Surrogate-model predictions

3C-SiC, 1NN complex of the Pd-on-C substitution with an interstitial Cl atom by ML-estimated HSE06 (remark: shallow levels aren't counted) => energy of the +1/0 transition above the valence band top 1.14 eV
monoclinic hafnium oxide [No. 14], O vacancy defect complexed with the vanadium interstitial by ML-predicted HSE06 hybrid DFT (remark: shallow levels aren't counted) => (+3/+2) charge transition level above the VBM 3.12 eV
corundum (Al2O3), Mg on Al's site next to Mg on Al's site by estimated HSE06 => complex binding energy for total charge -2 -0.51 eV